Machine-learning estimates, not calculations

ML-estimated r²SCAN+rVV10 run on Fm-3m YH2(111) on Fm-3m Rb2S(111) (remark: this method failed a lab check: work of separation) finished: interface separation energy = 0.3 J/m^2
ML-estimated r²SCAN+rVV10 run on cubic TaN(100)/RuTe2(100) (remark: this method failed a lab check: work of separation) finished: interface separation energy = 2 J/m^2
ML-estimated r²SCAN+rVV10 run on Ba2In2O5(100)/cubic GeTe(100) finished: interface separation energy = 1.8 J/m^2
ML-estimated r²SCAN+rVV10 run on Pm-3m HoTl(111) on R-3m RbLuS2(0001) (remark: this method failed a lab check: work of separation) finished: interface separation energy = 0.3 J/m^2